Learned estimates of DFT results for real and hypothetical materials (not first-principles results)

Calculations on a neutral oxygen vacancy defect (VO) in Nb$_3$AlO$_6$ [R-3, no. 148] (O-rich chemical potentials) with ML-r2SCAN yield an E$_{form}$ of 5.84 eV.

Calculations on a neutral potassium vacancy defect (VK) in Ag$_2$K$_{10}$TeSeO$_4$ [P1, no. 1] (K-rich chemical potentials) with ML-r2SCAN yield an E$_{form}$ of 1.89 eV.

Calculations on a neutral sulfur vacancy defect (VS) in InSc$_2$S$_4$ [C2, no. 5] (S-rich chemical potentials) with ML-r²SCAN+rVV10 yield an E$_{form}$ of 2.59 eV.

With ML-r2SCAN, we obtain for a neutral iridium vacancy defect (VIr) in Ir$_3$Th$_7$ [P6$_3$mc, no. 186] (Ir-rich chemical potentials) an E$_{form}$ of 3.17 eV.